Rough figures, taken from calculations and perturbed at random.

As for the Si₀.₅Ge₀.₅/Si(001) heterostructure with an interfacial Ge or Si atom replaced by N (at a coverage of 1.69 × 10¹⁴ atoms cm⁻²) (remark: another sort of site lies lower; the alloy is an ordered stand-in), the band offset shift (Si₀.₅Ge₀.₅ − Si) with approximate r²SCAN comes out at 0.01 eV.
Here the E_rel (lowest found at r = 2.95 Å, q = -2, zero at the nearest pair) for the Al-B pair (Al_C–B_C) in cubic diamond (C) is given by approximate r²SCAN as about -2.69 eV.
In the approximate HSE06 with spin–orbit coupling description of the GaAs/In₀.₃₁₂₅Al₀.₆₈₇₅As₀.₆₈₇₅P₀.₃₁₂₅ heterojunction on a (001) GaAs substrate, the VBO (GaAs relative to In₀.₃₁₂₅Al₀.₆₈₇₅As₀.₆₈₇₅P₀.₃₁₂₅) is 0.2 eV.
This section concerns F_i at the Ge/Si(111) heterointerface (at a coverage of 1.95 × 10¹⁴ atoms cm⁻²) (remark: another sort of site lies lower), whose partitioning energy (bulk Ge minus bulk Si) in approximate HSE06 is 0.11 eV.
With exchange and correlation described by approximate r²SCAN, the vacancy formation energy E_f for vacancy-assisted diffusion of substitutional Nb on Ag sites in fcc Ag (No. 225) is about 0.5 eV.
We report the approximate r²SCAN (VASP, unrelaxed, k points: 4) segregation energy with respect to a bulk site for As substituting for Ge in an amorphous Ti₀.₅₀(Si,Ge)0.50 contact film on Si₀.₅Ge₀.₅ (sample 6, site 6, 5 Ti and 2 Si neighbors) as about -1.18 eV.
Going by approximate LDA (Quantum ESPRESSO, on a learned potential's structure), the segregation energy per defect for the 2-fold supercell of a Σ3(112) molybdenum boundary whose tight-site atom is replaced by S should be -1.12 eV.
Density functional theory with approximate HSE06 puts the E_mig along [1 0 0] for Pdᵢ migration in ordered ferroelectric HfO₄Zr (No. 7, neutral charge state) at about 0.6 eV.
In the case of the GaP₀.₅As₀.₅/GaSb₀.₀₆₂₅As₀.₉₃₇₅ heterojunction on a (001) GaAs₀.₈₁₂₅Sb₀.₁₈₇₅ substrate, the CBO (GaAs₀.₉₃₇₅Sb₀.₀₆₂₅ relative to GaAs₀.₅P₀.₅) from approximate HSE06 with spin–orbit coupling is -0.3 eV.
[approximate r²SCAN] The segregation energy from bulk Si₀.₅Ge₀.₅ for Te in place of Ge or Si at the interface of Si0.5Ge0.5 on Ge(001) (0.78×10¹⁴ per cm²) (remark: the alloy is an ordered stand-in) is about 0.11 eV.
Approximate r²SCAN E_mig along [0 0 1] for Pᵢ migration in β-N₄Si₃ (No. 176, 1- charge state): 0.28 eV.
The approximate r²SCAN+rVV10 with HSE06 band edges VBO (In₂Se₃-tet relative to ZrSe₂) for ZrSe2 on In2Se3-tet (remark: this method failed a lab check: barrier for holes) is 0.34 eV.
Turning to Mg on Hf's site next to Sr on Hf's site in HfZrO4 (Pc, an ordered alloy) (remark: the host may rearrange around Mg_Hf–Sr_Hf(-2)), the approximate HSE06 metastable (3-/2-) thermodynamic transition level above the valence band edge amounts to 2.18 eV.
